Estimated by a model fitted to DFT

According to surrogate r2SCAN+rVV10, 3C-Ag (111) deposited on tetragonal Y2BiO2 (103) has a separation work of 1.18 J/m2. According to surrogate r2SCAN+rVV10, trigonal SrMg2Sb2 (0001) deposited on rhombohedral Te4O9 (0001) has a separation work of 0.93 J/m2. According to surrogate r2SCAN+rVV10, orthorhombic Cu2SnTe3 (010) deposited on tetragonal ZrS (001) has a separation work of 0.49 J/m2. At the surrogate r2SCAN+rVV10 level, Fd-3m TiW(111) [bcc (111)] on P4mm BaTiO3(210) (remark: this method failed a lab check: work of separation) shows a separation work of 2.69 J/m2. At the surrogate r2SCAN+rVV10 level, Mn5Si3-type Y5Si3 (0001) deposited on tetragonal FeNi (101) shows a separation work of 3.1 J/m2. At the surrogate r2SCAN+rVV10 level, the interface between Rh (001) and Ti5Si3 (10−10) (Mn5Si3 type) (remark: this method has passed no lab check, and failed one on pairs that react) shows an ideal work of separation (W_sep) of 5.6 J/m2. According to surrogate r2SCAN+rVV10, NiAl(110) on TiO2(110) (brookite structure) (remark: this method failed a lab check: a work of adhesion's change between two substrates) has an ideal work of separation (W_sep) of 0.84 J/m2. At the surrogate r2SCAN+rVV10 level, orthorhombic Cu2SnTe3 (101) deposited on NaCl-type LiI (111) (remark: this method failed a lab check: work of separation) shows a separation work of 0.28 J/m2. According to surrogate r2SCAN+rVV10, tetragonal YSi2 (001) deposited on NaCl-type ThP (100) has a separation work of 1.53 J/m2. At the surrogate r2SCAN+rVV10 level, CrB-type TaB (111) deposited on body-centered cubic W (100) shows a separation work of 5.79 J/m2. According to surrogate r2SCAN+rVV10, tetragonal Ta5Si3 (101) deposited on cubic NdB6 (111) has a separation work of 3.11 J/m2. According to surrogate r2SCAN+rVV10, I4/mcm CsN3(100) on Fm-3m CaSe(100) has a separation work of 0.51 J/m2. According to surrogate r2SCAN+rVV10, cubic NiAl (110) deposited on tetragonal CuAlSe2 (103) (remark: this method failed a lab check: work of separation) has a separation work of 1.21 J/m2. According to surrogate r2SCAN+rVV10, Cmcm YGe(010) on Cmc21 Rb2S3(110) (remark: this method failed a lab check: work of separation) has a separation work of 1.24 J/m2. According to surrogate r2SCAN+rVV10, hexagonal MoP (10-10) deposited on face-centered cubic Pd (111) has a separation work of 4 J/m2. According to surrogate r2SCAN+rVV10, I-43m Pd16S7(110) on Pm-3m HoTl(110) has a separation work of 3.25 J/m2. According to surrogate r2SCAN+rVV10, orthorhombic Ba2PdF6 (100) deposited on 3R-CuCrO2 (1-102) has a separation work of 1.57 J/m2. According to surrogate r2SCAN+rVV10, α-Ti2Se (110) deposited on hexagonal Tm (0001) has a separation work of 2.85 J/m2. According to surrogate r2SCAN+rVV10, Fm-3m La(100) on P63mc BeO(10-10) (remark: this method failed a lab check: work of separation) has a separation work of 1.01 J/m2. According to surrogate r2SCAN+rVV10, cubic Laves phase YRh2 (111) deposited on body-centered cubic Na (110) has a separation work of 1.35 J/m2. At the surrogate r2SCAN+rVV10 level, P6222 TaGe2(10-10) on P63/mmc Be(10-10) shows a separation work of 2.79 J/m2. At the surrogate r2SCAN+rVV10 level, rhombohedral Bi (01-12) deposited on hexagonal NaO (10-10) (remark: this method failed a lab check: work of separation) shows a separation work of 0.58 J/m2. According to surrogate r2SCAN+rVV10, cubic CoAl (110) deposited on hexagonal CaIn2P2 (0001) (remark: this method failed a lab check: work of separation) has a separation work of 2.3 J/m2. According to surrogate r2SCAN+rVV10, P63/mmc AuSn(0001) on Pmn21 Cu2CdSiS4(010) (remark: this method failed a lab check: work of separation) has a separation work of 0.71 J/m2. At the surrogate r2SCAN+rVV10 level, tetragonal Ni2B (110) deposited on trigonal CaMg2Bi2 (0001) (remark: this method failed a lab check: work of separation) shows a separation work of 2.59 J/m2. At the surrogate r2SCAN+rVV10 level, face-centered cubic Pd (110) deposited on tetragonal Cu2CdGeSe4 (001) (remark: this method failed a lab check: work of separation) shows a separation work of 1.58 J/m2. According to surrogate r2SCAN+rVV10, B1 NdTe (100) deposited on 6H SiC (0001)B (remark: this method failed a lab check: work of separation) has a separation work of 2.53 J/m2. At the surrogate r2SCAN+rVV10 level, CrB-type TaB (001) deposited on body-centered cubic Mo (111) shows a separation work of 4.96 J/m2. At the surrogate r2SCAN+rVV10 level, P-3m1 Ta2C(10-10) on P-3m1 Ti2O(10-10) shows a separation work of 8.69 J/m2. According to surrogate r2SCAN+rVV10, L12 PaIr3 (100) deposited on tetragonal TiAlN2 (110) [rock salt (100)] has a separation work of 3.98 J/m2. At the surrogate r2SCAN+rVV10 level, hexagonal SrPd5 (11-21) deposited on cubic HfRu (110) shows a separation work of 3.77 J/m2. According to surrogate r2SCAN+rVV10, Pnnm PtGe2(110) on Cmc21 Cs2Se3(110) (remark: this method failed a lab check: work of separation) has a separation work of 0.69 J/m2.